Formula  Method  Remark  p-type Schottky barrier height [eV]
Cmcm TaB(001) on C2/m Ga2O3(100)  ML-r2SCAN+rVV10 with HSE06 band edges  this method failed a lab check  4.00